Machine-learning estimates, not calculations

| formula | symmetry | system | method | migration barrier [eV] |
|---|---|---|---|---|
| tetragonal ZrO$_{2}$ | P4$_{2}$/nmc, No. 137 | interstitial Ge (Ge$_{i}$) diffusion, tetragonal, q = 0 | estimated DFT (r2SCAN) | 1.27 |